# Output of a DFT surrogate (not first-principles results)

Compound, Symmetry, Case, Functional, Remark, Result
orthorhombic Ti2NbAl3, Cmmm, "Nb–Al antisite pair, charge: 0", ML-r2SCAN meta-GGA, -, energy to exchange two nearby atoms 1.19 eV
Zr4V3As5, Pmmn, -, ML-r2SCAN meta-GGA, -, plasma frequency 2.15 eV
"interface of β-In0.5Al1.5O3 with β-Ga1.75In0.25O3, strained to β-AlGaO3 (−201)", -, -, an ML model of a dielectric-dependent hybrid + spin-orbit coupling, this method failed a lab check, hole barrier from the first layer into the second -0.18 eV
interface between largely disordered Tc3Pb and a-HfO2, -, -, ML-r2SCAN meta-GGA, a learned potential made the glass; this method failed a lab check, effective work function 4.27 eV